# Approximate values from a learned model

When the junction between In₀.₆₂₅Al₀.₃₇₅As and In₀.₃₇₅Al₀.₃₁₂₅Ga₀.₃₁₂₅As, strained to InP (001) is calculated with ML-HSE06 + SOC (remark: this method failed a lab check), the hole barrier from the first layer into the second is -0.04 eV.
When the junction between In₀.₆₂₅Al₀.₃₇₅As and In₀.₅Ga₀.₅P₀.₇₅Sb₀.₂₅, strained to GaAs (110) is calculated with ML-HSE06 + SOC (remark: this method failed a lab check), the hole barrier from the first layer into the second is -0.16 eV.
When the junction between In₀.₁₈₇₅Al₀.₀₆₂₅Ga₀.₇₅As and In₀.₁₂₅Al₀.₆₈₇₅Ga₀.₁₈₇₅As₀.₆₂₅Sb₀.₃₇₅, strained to In₀.₂₅Ga₀.₇₅As (001) is calculated with ML-HSE06 + SOC (remark: this method failed a lab check), the hole barrier from the first layer into the second is -0.20 eV.
We ran ML-HSE06 + SOC on In0.1875Al0.8125As/Si0.78125Ge0.21875 on GaAs(001) (remark: this method failed a lab check) and found that its hole barrier from the first layer into the second is -0.41 eV.
When the junction between InAs and Al₀.₉₃₇₅Ga₀.₀₆₂₅Sb, strained to In₀.₃₄Al₀.₆₆As (001) is calculated with ML-HSE06 + SOC (remark: this method failed a lab check), the hole barrier from the first layer into the second is -0.37 eV.
When the junction between In₀.₀₆₂₅Ga₀.₉₃₇₅As₀.₈₇₅Sb₀.₁₂₅ and GaAs, strained to GaAs (110) is calculated with ML-HSE06 + SOC (remark: this method failed a lab check), the hole barrier from the first layer into the second is 0.26 eV.
We ran ML-HSE06 + SOC on the junction between Al₀.₈₁₂₅Ga₀.₁₈₇₅Sb and In₀.₁₂₅Ga₀.₈₇₅As, strained to Ge (110) (remark: this method failed a lab check) and found that its hole barrier from the first layer into the second is 0.79 eV.
We ran ML-HSE06 + SOC on the junction between MgS₀.₈₁₂₅Se₀.₀₆₂₅Te₀.₁₂₅ and Si₀.₁₅₆₂₅Ge₀.₈₄₃₇₅, strained to GaAs₀.₂₅P₀.₇₅ (001) (remark: this method failed a lab check) and found that its hole barrier from the first layer into the second is -2.00 eV.